Estimates, from a fitted model

compound | ML-estimated volume per atom [Å³]
BiCsS4Sn: 29.8
C2CaO9V: 14.36
AlF7Se: 13.66
Cl4H10HfO5: 12.80
Br3F6H12InO3: 12.75
Ba3Cl3O3Y: 23.4
H4Si6PClO: 17.61
GeIn2P4Zn: 22.6
P21/c Sr3Ge2Se4: 28.1
Br9Cs3Dy2: 36.6
Co2O: 10.38
Al3BaNa2O9: 13.32
Cu2ErP2: 15.97
BEu2H2: 17.61
As2F16In2N7O4P2: 15.08
CeH10Cl4O5: 12.87
F12O2SSb2Te3: 18.18
SrSi3Al2O10: 12.48
Au2F2O7Si2Sr: 14.12
Zr5Te2Hg2: 22.4
Ba4Ho3SiSb3P4: 30.0
P4/n Ir5O5Tb9: 18.19
H7O18P4Ru2Tl4: 13.09
Hf9Na2S11: 18.39
Ba3KO9P2: 15.66
Lu0.1Fe0.9Br3: 29.0
Cl2Cs2N2O4Pd: 22.3
NiTa0.1Nb1.9O6: 11.13
P21/c GeO5Tm2: 13.30
CoNi2S3: 14.33
Nd5S12Sn3: 22.4
NaNdOSe: 20.6